Approximate values from a learned model for real and hypothetical materials (not first-principles results).

Within ML-DFT (r2SCAN), GeRhO3 (Cmmm) is found to have a reflectance (550 nm) of 21.8 %. Within ML-DFT (r2SCAN), Ce2GaSi3Ni8N4 (R3m) is found to have a reflectance (550 nm) of 44.6 %.